These calculated values have been blurred a little, so none is exact

formula & symmetry & system & method & remark & result \\
\hline
zinc-blende InP & - & vacancy on the P sublattice paired with the C_P substitutional defect at nearest-neighbour distance & approximate HSE06 & - & binding energy (positive if they attract) (C_P(-1) + v_P(+1) → C_P–v_P(0)) 0.38 eV \\
diamond cubic Si & Fd-3m & extra Cu atom between lattice sites with Sn occupying one Si site as its nearest neighbour & approximate HSE06 & - & thermodynamic +1/0 level above the valence band 1.43 eV \\
low quartz (SiO2) & - & N in place of one O atom paired with Sn on the Si site & approximate HSE06 & the host may rearrange around N_O–Sn_Si(+3); N_O–Sn_Si(+3) may not be converged; the host may rearrange around N_O–Sn_Si(+2) & +3/+2 ionization level above the VBM -0.01 eV \\
alpha-Al2O3 & - & Si_Al substitutional defect next to the Si-on-Al substitution & approximate HSE06 & - & binding energy (attraction positive) for Si_Al(-1) + Si_Al(-1) → Si_Al–Si_Al(-2) 2.55 eV \\